# A fitted model's guesses for real and hypothetical materials (not calculations)

With ML-r2SCAN, we obtain for Mn2Si8C7N3 in P-4m2 a heat of formation of -0.44 eV/atom. With ML-HSEsol, we obtain for In3AuCu2Ti3Li2 in Imm2, orthorhombic a heat of formation of -0.30 eV/atom.